Machine-learning estimates, not calculations

| Crystal | Functional | Remark | W_sep [J/m2] |
|---|---|---|---|
| hexagonal tantalum diboride (10-11)/rhombohedral La2GeI2 (0001) | estimated r²SCAN+rVV10 | this method failed a lab check: work of separation | 0.3 |
| trigonal hafnium diselenide (0001)/cubic boron arsenide (111)A | estimated r²SCAN+rVV10 | - | 0.3 |
| cubic ruthenium aluminide (110)/cubic trivanadium silicide (110) | estimated r²SCAN+rVV10 | - | 4.6 |
| tetragonal TaRu (101)/hexagonal BaAgP (10-10) | estimated r²SCAN+rVV10 | this method failed a lab check: work of separation | 1.8 |